Estimates for ideal, clean interfaces

1. P-6m2 WC(10-10) on Cmcm YSi(010): estimated r2SCAN+rVV10 interface separation energy 3 J m-2
2. Pm-3m VTc (111)/Cmcm V2B3 (111) stack: estimated r2SCAN+rVV10 interface separation energy 4.35 J m-2
3. Pnma CoB (110)/Cmcm ZrSi2 (021) stack: estimated r2SCAN+rVV10 interface separation energy 3.51 J m-2
4. Pnma Pd3B (001)/I-42d ZnGeAs2 (100) stack: estimated r2SCAN+rVV10 (remark: this method failed a lab check: work of separation) interface separation energy 1.95 J m-2
5. TiAl (101) on top of OsB2 (210) (ruthenium diboride structure): estimated r2SCAN+rVV10 (remark: this method has passed no lab check, and failed one on pairs that react) work of interfacial separation per unit area 3.95 J m-2
6. Pm-3m SrMg (110)/R3m InGaZnO4 (11-20) stack: estimated r2SCAN+rVV10 (remark: this method failed a lab check: work of separation) interface separation energy 2.31 J m-2
7. I4/mcm CoSn2 (101)/P6_3/mmc MoTe2 (0001) stack: estimated r2SCAN+rVV10 (remark: this method failed a lab check: work of separation) interface separation energy 0.38 J m-2
8. P6_3/mmc Pm (0001)/Pnma K2SO4 (100) stack: estimated r2SCAN+rVV10 (remark: this method failed a lab check: work of separation) interface separation energy 0.6 J m-2
9. P-6m2 ZrTe (10-11)/Pnma PtGe (001) stack: estimated r2SCAN+rVV10 interface separation energy 2.26 J m-2
10. Pmmn CuTe(001) on P4/nmm TaMoN(001): estimated r2SCAN+rVV10 interface separation energy 1.1 J m-2
11. Fm-3m LaS (100)/Fm-3m RbCl (100) stack: estimated r2SCAN+rVV10 (remark: this method failed a lab check: work of separation) interface separation energy 0.3 J m-2
12. P-3m1 SrMg2As2 (0001)/Cmcm La3TaO7 (110) stack: estimated r2SCAN+rVV10 interface separation energy 0.92 J m-2